Surrogate-model predictions

ML-predicted r2SCAN+rVV10 gives ScB12(100) (Fm-3m) grown on HfZrO4(001) (P-1) [baddeleyite (001)] (remark: this method failed a lab check: work of separation) an interface separation energy of 2.6 J m-2.
ML-predicted r2SCAN+rVV10 gives an AgMg(110)/HfO2(101) (tetragonal zirconia type) stack (remark: this method failed a lab check: a work of adhesion's change between two substrates) a work of interfacial separation per unit area of 0.97 J m-2.
ML-predicted r2SCAN+rVV10 predicts that P21/m MoTe2(001) on Pmmm KAuO2(010) (remark: this method failed a lab check: work of separation) has an interface separation energy of 0.22 J m-2.
ML-predicted r2SCAN+rVV10 gives Fm-3m HfB12(111) on P42/mnm TiO2(101) (remark: this method failed a lab check: work of separation) an interface separation energy of 2.53 J m-2.
ML-predicted r2SCAN+rVV10 predicts that CoSi2(111) (Fm-3m) grown on IrGe4(0001) (P3_121) has an interface separation energy of 3 J m-2.
ML-predicted r2SCAN+rVV10 predicts that F-43m NiMnSb(111) on P4/mmm K2PdCl4(201) (remark: this method failed a lab check: work of separation) has an interface separation energy of 1.23 J m-2.
ML-predicted r2SCAN+rVV10 predicts that PdCoO2(0001) (R-3m) grown on AgYTe2(001) (P-42_1m) (remark: this method failed a lab check: work of separation) has an interface separation energy of 2.33 J m-2.
ML-predicted r2SCAN+rVV10 predicts that NbP(101) (I4_1md) grown on CuInO2(11-20) (R-3m) (remark: this method failed a lab check: work of separation) has an interface separation energy of 2.12 J m-2.
ML-predicted r2SCAN+rVV10 predicts that a CuZn(110)/C(0001) (graphite type) stack (remark: this method failed its lab check) has a work of interfacial separation per unit area of 0.36 J m-2.
ML-predicted r2SCAN+rVV10 gives LuPO4(110) (I4_1/amd) grown on Rb2HgO2(001) (I4/mmm) an interface separation energy of 0.28 J m-2.
ML-predicted r2SCAN+rVV10 gives P-3m1 HfTe2(0001) on Pm-3n V3Sb(110) an interface separation energy of 2.23 J m-2.
ML-predicted r2SCAN+rVV10 predicts that Cu(111) on TiSi2(010) (C54 structure) (remark: this method has passed no lab check, and failed one on pairs that react) has a work of interfacial separation per unit area of 3.02 J m-2.
ML-predicted r2SCAN+rVV10 gives Cu(100) (Fm-3m) grown on SrHg(100) (Pm-3m) an interface separation energy of 2.08 J m-2.
ML-predicted r2SCAN+rVV10 predicts that Immm Li2PdO2(011) on R-3m CuGaO2(11-20) has an interface separation energy of 1.54 J m-2.
ML-predicted r2SCAN+rVV10 gives Nb3Au(110) (Pm-3n) grown on Sr3SiO(100) (Pnma) (remark: this method failed a lab check: work of separation) an interface separation energy of 2.29 J m-2.
ML-predicted r2SCAN+rVV10 gives an Ag(001)/C-ended antiperovskite-structured Ti3AlC(111) stack (remark: this method has passed no lab check, and failed one on pairs that react) a work of interfacial separation per unit area of 2.39 J m-2.